Estimated by a model fitted to DFT

Crystal; System; Theory; Remark; Result
polar orthorhombic HfO2; complex of interstitial O and Sn occupying one Hf site at nearest-neighbour separation; estimated HSE06; shallow levels aren't counted; position of the +2/0 level above the VBM 0.98 eV
theta-Al2O3; Be in place of one Al atom next to interstitial Fe; ML-predicted HSE06; shallow levels aren't counted; +2/+1 level, VBM-referenced 1.14 eV